These calculated values have been blurred a little, so none is exact.

With exchange and correlation described by approximate r²SCAN, the upper bound on the 3D migration barrier for vacancy-mediated sulfur diffusion on the oxygen sublattice in hexagonal La2O3 (neutral charge state) (remark: At the highest saddle the closed shell isn't the lowest electronic state; In r2SCAN a state with 2 unpaired electrons is lower at the lowest form or the saddle, and no path was calculated in it) is 3.24 eV.
Approximate r²SCAN predicts the E_form(vacancy) for vacancy-mediated silver diffusion on the tantalum sublattice in bcc Ta to be 3.2 eV.
For boron hopping between interstitial positions in α-quartz GeO2 (3+ charge state) (remark: r2SCAN's barrier changed by +0.32 eV from the smaller supercell to the larger, so it may not be converged in the cell's size), the upper bound on the 3D migration barrier expected from approximate r²SCAN is 1.00 eV.
Going by approximate HSE06, the pairing energy (EF at the VBM, energy released on pairing) for a substitutional carbon impurity at the aluminum site complexed with a substitutional germanium impurity at the aluminum site in alpha-Al2O3 should be -0.50 eV.
As for a substitutional hafnium impurity at the gallium site complexed with the oxygen self-interstitial in monoclinic Ga2O3, the pairing energy (Fermi level at the host's own trapped hole's level, energy released on pairing) with approximate HSE06 comes out at -0.19 eV.
Note that the approximate r2SCAN+rVV10 with HSE06 band edges conduction band offset Ec(Mo0.25W0.75S2) − Ec(WSeS) for the Mo0.25W0.75S2/WSeS vdW heterojunction is about -0.1 eV.
With exchange and correlation described by approximate r2SCAN with HSE06 band edges, the n-type SBH for Er5Si3 on Si(111), with segregated Ge (remark: this method failed its lab check; 4f levels left out) is -0.25 eV.
The approximate HSE06 functional places the (+1/-1) charge transition level below the CBM for In on Ga's site next to interstitial F in wurtzite GaN (P63mc) (remark: In_Ga–F_i(+1) is lower with its parts further apart; In_Ga–F_i can rearrange into a lower defect; the host may rearrange around In_Ga–F_i(+1)) at about 2.6 eV.
The table lists the approximate r²SCAN metastable (+3/+2) charge transition level above the VBM for a substitutional sulfur impurity at the oxygen site complexed with a substitutional titanium impurity at the hafnium site in baddeleyite-type HfO2 as 0.1 eV.
For the p-type SBH for crystalline NbTiN2 on amorphous Al2O3 with 2 O/nm² between them (remark: a learned potential made the glass; doubtful), the approximate r2SCAN with HSE06 band edges value is 4.10 eV.
Approximate r²SCAN ideal work of separation with unrelaxed surfaces for Ir3Ag on amorphous SiO2 (remark: a learned potential made the glass): about 0.66 J/m².
For P_Si in the film at the a-Ti0.50(Si,Ge)0.50/Si0.5Ge0.5 interface (sample 17, site 3, neighbors: 3 Ti, 1 Ge, 2 Si), the approximate HSE06 with spin–orbit coupling segregation energy ΔE_seg vs. bulk is about -0.96 eV.
When Na migration by the interstitial mechanism in InGaAs2 (P-4m2, ordered zinc-blende, charge +1) is treated with approximate r²SCAN, the barrier to migration along the (0 0 1) plane is 0.8 eV.
